# ML estimates for possibly hypothetical materials (not first-principles results)

compound & symmetry & case & method & remark & result \\
\hline
PrZrO2N(001) & #14 & - & ML-r²SCAN & - & specific surface energy 1.35 J m⁻² \\
LaHfTaO6(13-3) & #14 & - & ML-r²SCAN & - & IP 6.59 eV \\
Ac2Mn2ZnPb3 & #225 & - & ML-r²SCAN & - & Drude plasma frequency 2.66 eV \\
CdGaIBr4 & #1 & - & ML-r²SCAN+rVV10 & - & m_h* 2.72 m_e \\
Mn2Pd8Sb & C2/m & (20-1) surface & an ML model of the study of adsorption in HSE06+D4 (starting from r²SCAN's structures) & - & adsorption energy ΔE_C calculated with HSE06+D4 2.79 eV \\
P4/mbm V3B2(201)/P-1 Fe3Al2Si3(001) stack & - & - & ML-r²SCAN+rVV10 with HSE06 band edges & this method failed a lab check & Schottky barrier height for electrons 0.80 eV \\
P2/c MgWO4(010) deposited on Ia-3 Lu2O3(100) & - & - & ML-r²SCAN+rVV10 with HSE06 band edges & - & hole barrier from MgWO4 into Lu2O3 -1.06 eV \\
Mn3CrO6 & #63 & - & ML-HSE06 & - & predicted energy band gap 1.50 eV \\
Rb2HgF6 & #225 & point defect V_Hg, in the growth limit that most favours this defect & ML-r²SCAN with HSE06 band edges & further charges may be stable & formation energy (E_F = E_g/2) 4.17 eV \\
Ca4NiSbO8 & #65 & for T = 300 K & ML-r²SCAN+U & - & isotope-pure lattice thermal conductivity (LTC) 4.0 W/(m K) \\
La2CoRuO6 & #14 & - & ML-r²SCAN+U & - & effective mass of electrons 5.4 m_e \\
Ga8Sn3GeSe16(001) & #2 & from the bulk band edges & ML-HSE06 & - & IP 5.66 eV \\
amorphous Fe61Ge22Si9Bi8 oxide & - & - & ML-r²SCAN+rVV10 & a learned potential made the glass & mass density ρ_m 4.95 g cm⁻³ \\
Pb(111) on KCl(001) (rock salt structure) & - & - & ML-r²SCAN+rVV10 with HSE06 band edges & - & Schottky barrier height for electrons 2.89 eV \\
Fr2BiH(110) & #107 & - & ML-r²SCAN+rVV10 & - & IP 2.60 eV \\
a-Si0.46Al0.39La0.15O1.73 & - & - & ML-r²SCAN & a learned potential made the glass & predicted electronic gap counting tail states 4.30 eV \\
Rb2PF7 & Fm-3m & - & ML-HSE06 & - & predicted energy band gap 8.19 eV \\
a-Sr0.27Se0.73 & - & - & ML-r²SCAN & a learned potential made the glass & total dielectric constant (electronic + ionic) 13.9 \\
MgAl2N2(10-14) & #160 & from the bulk band edges & ML-HSE06 & - & IP 3.76 eV \\
GeSeTe & P21/c & Se on Ge's site, in the growth that favours it most & ML-r²SCAN+rVV10 with HSE06 band edges & further charges may be stable & formation energy (E_F = E_g/2) 1.44 eV \\
Hf2Ga3 on InGaAs2(001) & - & - & ML-r²SCAN & - & specific interface energy γ_i 0.59 J m⁻² \\
P6_3/mmc WS2(0001) deposited on I4/mmm Ba4Sb2O(001) & - & - & ML-r²SCAN+rVV10 with HSE06 band edges & - & hole barrier from WS2 into Ba4Sb2O -1.10 eV \\
a-La0.78Hf0.22O1.61 & - & - & ML-r²SCAN+rVV10 & a learned potential made the glass & elastic modulus (E) 88 GPa \\
HfNi3 & #65 & - & ML-r²SCAN & - & E_f -0.44 eV per atom \\
Rb2Si2O5·10H2O & #5 & - & ML-r²SCAN+rVV10 & - & G-modulus 11.1 GPa \\
amorphous Sb94Ta6 oxynitride with 14% N & - & - & ML-r²SCAN & a learned potential made the glass & predicted electronic gap counting tail states 2.28 eV \\
Zn2Si2Ge2N2O3 & #2 & - & ML-r²SCAN+U and HSE06 & - & ε(0) 9.2 \\
Lu5Ta2Ti5Nb3O30 & #2 & - & ML-r²SCAN & - & ε(0) 44.5 \\
Ga0.25Al0.75As/InAs heterostructure, pseudomorphic on InP(001) & - & - & ML-HSE06 with spin–orbit coupling & this method failed a lab check & hole barrier from Al0.75Ga0.25As into InAs -0.38 eV \\
TiS3 monolayer supported on PtTe2 & - & - & ML-r²SCAN+rVV10 with HSE06 band edges & this method failed a lab check & Schottky barrier height for electrons 0.27 eV \\
Ba4Ra8Tl3Sb3O24 & C2 & - & ML-r²SCAN & - & optical permittivity ε_opt 4.51 \\
SrZn4Sn2(511) & #65 & - & ML-r²SCAN & - & work function 3.87 eV \\